ML-r2SCAN gives the Y4Tm6AlS7(02-21) surface [R-3m, no. 166] a surface energy of 1.00 J/m². ML-r²SCAN+rVV10 gives the FeHf5Te3(100) surface [Pnma, no. 62] a surface energy of 0.68 J/m². ML-PBEsol predicts that the Ti11Ge2C2N4O(101) surface [C2/m, no. 12] has a surface energy of 1.99 J/m². ML-r2SCAN gives the CsYW2O8(01-12) surface [P-3m1, no. 164] a surface energy of 0.34 J/m². ML-r2SCAN predicts that the Rb2LiY(BO3)2(100) surface [P21/c, no. 14] has a surface energy of 0.59 J/m². ML-r²SCAN+rVV10 gives the Ge2MoO6(010) surface [C2/m, no. 12] a surface energy of 1.46 J/m². ML-r2SCAN gives the Cd2Si3Se8(100) surface [P-4, no. 81] a surface energy of 0.38 J/m². ML-r²SCAN+rVV10 predicts that the CeHfIn6(112) surface [P4/mmm, no. 123] has a surface energy of 0.95 J/m². ML-r2SCAN predicts that the (001) surface of CaBe2N2 [I4/mcm] has a surface energy of 1.32 J/m². ML-r2SCAN predicts that the Zr2GaBi3(001) surface [P-4m2, no. 115] has a surface energy of 0.65 J/m². ML-r²SCAN+rVV10 predicts that the (112) surface of Sr8As5S [I-4] has a surface energy of 0.75 J/m². ML-r2SCAN predicts that the RuW6Se12(3-1-21) surface [R-3, no. 148] has a surface energy of 0.52 J/m². ML-r2SCAN gives the Pr16HfO19(SO3)7(01-1) surface [P1, no. 1] a surface energy of 0.73 J/m². ML-r2SCAN gives the stillwellite-type CaBPO5(10-10) surface a surface energy of 0.74 J/m². ML-r2SCAN predicts that the Cd2ZnTe3(010) surface [Cc, no. 9] has a surface energy of 0.28 J/m². ML-r2SCAN predicts that the Y3Nb2Al9(110) surface [Immm, no. 71] has a surface energy of 1.57 J/m². ML-r2SCAN gives the YLa4Pb2GeSb(11-2) surface [C2/m, no. 12] a surface energy of 0.84 J/m². ML-r2SCAN gives the LuNi(110) surface [Pm-3m, no. 221] a surface energy of 1.36 J/m². ML-r2SCAN gives the U12Pb4B3N(310) surface [Im-3m, no. 229] a surface energy of 1.41 J/m². ML-r²SCAN+rVV10 gives the Ti6Re2Os3Hg5(102) surface [Pmmm, no. 47] a surface energy of 1.97 J/m². ML-r2SCAN predicts that the (100) surface of Sr4Ir7Ga6 [Im-3m] has a surface energy of 1.09 J/m². ML-r²SCAN+rVV10 predicts that the K2Y2ZrS6(001) surface [C2/m, no. 12] has a surface energy of 0.47 J/m². ML-r²SCAN+rVV10 predicts that the C34H30N2NiO12(001) surface [P-1, no. 2] has a surface energy of 0.20 J/m². ML-r2SCAN gives the Mg16Cd7GeS8Se16(12-1) surface [Pm, no. 6] a surface energy of 0.45 J/m².